Values estimated by a neural network for real and hypothetical materials (not calculations)

Task: estimate the ML-GGA-PBEsol result for Ga5Mn2Sc (I4/mmm).
Answer: modulus of rigidity 73 GPa